The numbers that follow are not calculations or measurements: all are machine-learned estimates of what the specified method would give. Some random noise has been added.

For vanadium on the Si sublattice with the Ga_Si substitutional defect as its nearest neighbour in silicon, the estimated HSE06 neutral-state binding energy is 1.3 eV.
For a system consisting of Si (Fd-3m) containing an extra S atom between lattice sites attached to a monovacancy with two As substituted in its first shell, the estimated HSE06 interstitial binding energy (relative to the existing neutral cluster and a distant neutral interstitial, positive if bound) is 3.6 eV.
The total neutral-cluster binding energy that estimated HSE06 assigns to the SeBiV complex in Ge (Fd-3m) is 4.00 eV.
Estimated HSE06 | the nearest-neighbour pair of interstitial Pt and an interstitial Nb atom in SiGe | neutral-state binding energy | 1.0 eV
For the dopant-decorated vacancy Zn4V in Si, the total association energy (energy released when the vacancy and all dopants come together, all species neutral) expected from estimated HSE06 is about 7.0 eV.
When SiGe, ordered as zinc blende (the real alloy is random) containing the Ga_Si substitutional defect and Al at an interstitial site as nearest neighbours is treated with estimated HSE06, the binding energy (energy released when two neutral defects form a neutral pair) is 1.9 eV.
The value we adopt for the estimated HSE06 pair binding strength (energy by which the neutral pair lies below its separate neutral constituents) of the P-on-Ge substitution with one Re atom in place of a host Si atom as its nearest neighbour in SiGe (F-43m) is 2.0 eV.
Here the defect-pair binding energy (all species neutral, positive for attraction) for the B-on-Si substitution as a nearest neighbour of an interstitial Sc atom in SiGe, ordered as zinc blende (the real alloy is random) is given by estimated HSE06 as 1.73 eV.
The cluster binding energy (isolated neutral vacancy and dopants minus the neutral cluster) obtained with estimated HSE06 for the vacancy-dopant cluster AlGa3V in Si (Fd-3m) is about 4.9 eV.
Estimated HSE06 predicts the interstitial binding energy (relative to the existing neutral cluster and a distant neutral interstitial, positive if bound) for the vacancy-centred Sn2V cluster in Ge with interstitial Cr attached to be 2.2 eV.
If you need the defect-defect binding energy for the nearest-neighbour pair of the Y_Si substitutional defect and a single vanadium atom replacing Si in silicon (remark: all defects neutral), estimated HSE06 gives 3.47 eV.
In estimated HSE06, the pair binding energy (energy of the isolated neutral defects minus that of the neutral pair) associated with B at a site normally held by Ge adjacent to F substituting for Ge in Ge (Fd-3m) is about 0.29 eV.
The short answer is that the estimated HSE06 neutral-pair binding energy (positive when the pair is more stable than its separate neutral parts) for one Zn atom in an interstitial position with W on the Ge sublattice as its nearest neighbour in germanium is about 1.54 eV.
Note that the estimated HSE06 trap binding energy (last interstitial only, all species neutral, positive if trapped) for interstitial W attached to the vacancy-centred In4V cluster in silicon is 1.0 eV.
